## orthorhombic Sc<sub>7</sub>TlSe<sub>8</sub>S<sub>4</sub> in Amm2
ML-r²SCAN+rVV10 results
m<sub>e</sub>*: 0.6 mₑ

## Na4Al3Ge3O12I in P-43n
ML-r2SCAN meta-GGA results
m<sub>e</sub>*: 0.4 mₑ

## Ga3HfBr7 in Cm
ML-r²SCAN+rVV10 results
m<sub>e</sub>*: 1.9 mₑ

## triclinic LaTa<sub>2</sub>NbN<sub>6</sub> in P-1
ML-r²SCAN+rVV10 results
m<sub>e</sub>*: 1.0 mₑ